Neural-network predictions for materials that may not exist (not first-principles results):

When non-crystalline In0.7Si0.18Zn0.12O1.53 is calculated with ML-r2SCAN+rVV10 (remark: a learned potential made the glass), the modulus of elasticity is 99 GPa.